Estimates for ideal, clean interfaces

B-ended VB2(0001) (aluminium diboride structure)–Pt(001) interface; ML-estimated r²SCAN+rVV10 (remark: this method has passed no lab check, and failed one on pairs that react); work of separation 4.4 J m⁻²
rhombohedral KNdTe2(0001) deposited on rhombohedral RbSmO2(10-14); ML-estimated r²SCAN+rVV10; work of separation 0.4 J m⁻²
tetragonal CuInSe2(101) deposited on TiO2(101) [P4_2/mnm]; ML-estimated r²SCAN+rVV10; work of separation 0.4 J m⁻²
cubic ScN(100) deposited on orthorhombic Cu2HgSiS4(110); ML-estimated r²SCAN+rVV10; work of separation 0.5 J m⁻²
P63/mmc Ti3SiC2(10-12) on P4/nmm TaMoN(001); ML-estimated r²SCAN+rVV10; work of separation 2.6 J m⁻²
cubic LaRu2(111) deposited on tetragonal MgF2(101); ML-estimated r²SCAN+rVV10 (remark: this method failed a lab check: work of separation); work of separation 0.9 J m⁻²
cubic Ni(111) deposited on hexagonal AgAlO2(11-20); ML-estimated r²SCAN+rVV10 (remark: this method failed a lab check: work of separation); work of separation 1.7 J m⁻²
rhombohedral SnSb2Te4(0001) deposited on rhombohedral GeSb2Te4(0001); ML-estimated r²SCAN+rVV10; work of separation 0.3 J m⁻²
Pm-3m TiIr3(100) on Cmcm YSi(001); ML-estimated r²SCAN+rVV10; work of separation 4 J m⁻²
cubic NbRh3(111) deposited on cubic Ir(100); ML-estimated r²SCAN+rVV10; work of separation 5.6 J m⁻²
hexagonal YB2(10-11) deposited on cubic UO3(110); ML-estimated r²SCAN+rVV10 (remark: this method failed a lab check: work of separation); work of separation 2.2 J m⁻²
tetragonal In(110) deposited on tetragonal AgGaSe2(101); ML-estimated r²SCAN+rVV10 (remark: this method failed a lab check: work of separation); work of separation 0.8 J m⁻²
trigonal GaAsO4(01-12) deposited on tetragonal Sr4As2O(001); ML-estimated r²SCAN+rVV10; work of separation 1.1 J m⁻²
P42/mnm RuO2(110) on Im-3 CoSb3(110); ML-estimated r²SCAN+rVV10 (remark: this method failed a lab check: work of separation); work of separation 1.8 J m⁻²
tetragonal V3B2(201) deposited on cubic Ca(100); ML-estimated r²SCAN+rVV10; work of separation 2.1 J m⁻²
Pm-3m FeNi3(111) on Fm-3m Li2Se(111); ML-estimated r²SCAN+rVV10 (remark: this method failed a lab check: work of separation); work of separation 0.8 J m⁻²
cubic ScF3(110) deposited on cubic BeS(110); ML-estimated r²SCAN+rVV10; work of separation 0.8 J m⁻²
Pbam Y4C5(010) on P-62m Pd2Si(10-10); ML-estimated r²SCAN+rVV10; work of separation 3.3 J m⁻²
Ta2C(01−11) (anti-CdI2 structure)–Cd(0001) interface; ML-estimated r²SCAN+rVV10 (remark: this method has passed no lab check, and failed one on pairs that react); work of separation 2 J m⁻²
hexagonal TiB2(0001) deposited on rhombohedral Bi(0001); ML-estimated r²SCAN+rVV10; work of separation 2 J m⁻²
tetragonal InGaSb2(100) [zincblende (110)] deposited on cubic HfO2(110); ML-estimated r²SCAN+rVV10; work of separation 0.9 J m⁻²
hexagonal Cr2AlC(0001) deposited on cubic Pt(100); ML-estimated r²SCAN+rVV10; work of separation 5.9 J m⁻²
hexagonal NbN(10-10) deposited on hexagonal BaAg5(10-10); ML-estimated r²SCAN+rVV10; work of separation 1.8 J m⁻²
Pmmn CrSBr(001) on P41212 TeO2(101); ML-estimated r²SCAN+rVV10; work of separation 0.2 J m⁻²